Learned estimates of DFT results for known or invented materials.

When the Cr₃H₉Ta₂V₆ (01-14) surface [P3m1] is calculated with ML-r²SCAN, the work function φ is 4.10 eV.
We ran ML-r2SCAN+rVV10 on the MoN₁₂ (0001) surface [R-3] and found that its ionisation energy is 6.47 eV.